# Properties predicted by machine learning for materials that may not exist (not simulated directly)

Formula, Symmetry, Case, Functional, Remark, Result
P, Cmce, dilute limit of Ga doping, ML-r²SCAN+rVV10, -, heat of solution ΔH_sol from the pure element 0.54 eV
CuS2 on AlGaSb2(001), -, -, ML-r²SCAN, -, interface energy -0.57 J/m2
tetragonal MnPt (110) contact to rhombohedral Bi2Se3 (0001), -, -, ML-r²SCAN+rVV10 with HSE06 band edges, this method failed a lab check, barrier height ΦBn -0.79 eV
Ni (111) deposited on BaF2 (110) (fluorite structure), -, -, ML-r²SCAN+rVV10 with HSE06 band edges, -, barrier height ΦBn 3.72 eV